formula  method  density [g/cm³]
amorphous Se-Si-Te (18 at.% Si and 6 at.% Te, balance Se)  an ML model of a learned potential  3.7
amorphous Si72Ta28 oxynitride with 21% N  an ML model of a learned potential  3.9
amorphous As41Te50S9  an ML model of a learned potential  5.1
amorphous Si<sub>19.9</sub>Sr<sub>14.6</sub>Ta<sub>6.1</sub>O<sub>38.6</sub>N<sub>20.8</sub>  an ML model of a learned potential  4.3
amorphous Sr55Si45 oxynitride with 34% N  an ML model of a learned potential  3.9
amorphous silicon aluminum oxide (Si<sub>0.54</sub>Al<sub>0.46</sub>O<sub>1.77</sub>)  an ML model of a learned potential  2.4
amorphous Te-Sb-Se-Ge (22 at.% Sb, 21 at.% Se and 5 at.% Ge, balance Te)  an ML model of a learned potential  5.6
amorphous yttrium silicon strontium oxide (Y<sub>0.44</sub>Si<sub>0.39</sub>Sr<sub>0.17</sub>O<sub>1.61</sub>)  an ML model of a learned potential  4.1
amorphous Si78Mg22 oxynitride with 34% N  an ML model of a learned potential  2.7
amorphous Ta<sub>14.7</sub>Si<sub>12.1</sub>La<sub>9.9</sub>O<sub>37.9</sub>N<sub>25.3</sub>  an ML model of a learned potential  6.1
amorphous As-Te-Sb-Se (30 at.% Te, 19 at.% Sb and 11 at.% Se, balance As)  an ML model of a learned potential  5.4
amorphous As32Ga18Se42Te8  an ML model of a learned potential  4.6
amorphous Te-Ga-Se-Si (20 at.% Ga, 17 at.% Se and 7 at.% Si, balance Te)  an ML model of a learned potential  4.9
amorphous Te-Ge-Se-Sb (21 at.% Ge, 9 at.% Se and 6 at.% Sb, balance Te)  an ML model of a learned potential  5.3
amorphous Te-Ge-Se (27 at.% Ge and 26 at.% Se, balance Te)  an ML model of a learned potential  4.9
amorphous Si58Sr28Y14 oxide  an ML model of a learned potential  3.4
amorphous S-Sb-Se-Ga (16 at.% Sb, 15 at.% Se and 14 at.% Ga, balance S)  an ML model of a learned potential  3.8
amorphous As40Mg35Al25 oxide  an ML model of a learned potential  3.4
amorphous Al46Si36Y18 oxide  an ML model of a learned potential  3.1
amorphous Se-Si-As-S (26 at.% Si, 18 at.% As and 13 at.% S, balance Se)  an ML model of a learned potential  3.1
amorphous lanthanum scandium titanium oxide (La<sub>0.61</sub>Sc<sub>0.35</sub>Ti<sub>0.04</sub>O<sub>1.52</sub>)  an ML model of a learned potential  5.3
amorphous As29Ga15Te39Se17  an ML model of a learned potential  5.1
amorphous Se-Ge-Si (25 at.% Ge and 20 at.% Si, balance Se)  an ML model of a learned potential  3.8
amorphous As29Ge21P7Te33Se10  an ML model of a learned potential  4.9